Calculated results with some random noise added

[approximate HSE06] 2H-WSe2, N-on-Se substitution next to the Se monovacancy (remark: N_Se–v_Se(-2) has its parts in two layers): binding energy for N_Se(-1) + v_Se(-1) → N_Se–v_Se(-2) = 0.16 eV
[approximate HSE06] antiferrodistortive SrTiO3, La_Sr-Na_Sr complex (remark: sensitive to the host's soft mode; the perfect host can distort, which the reference lacks): binding energy (Fermi level at the host's own trapped hole's level) = -0.25 eV
[approximate HSE06] Cu2O [Pn-3m], Cl on O's site next to Mg on Cu's site (remark: Cl_O–Mg_Cu can rearrange into a lower defect): binding energy with the Fermi level at the valence band's top = -0.1 eV
[approximate HSE06] diamond (C), Al on the C site paired with Ge substituting for C: complex binding energy, Al_C(0) + Ge_C(0) → Al_C–Ge_C(0) = -0.61 eV